Surrogate-model predictions

Q: What does ML-predicted r2SCAN give for the 0 state of Pt(i) in ZnSe (zinc-blende)?
A: The migration energy is 0.63 eV.